Calculated results with some random noise added

Formula; System; Theory; Pairing energy (energy released on pairing) for neutral pair from neutral constituents [eV]
monoclinic HfO2; defect pair of substitutional zirconium on the hafnium site and a missing oxygen atom (Zr_Hf–v_O); approximate hybrid DFT (HSE06); 0.21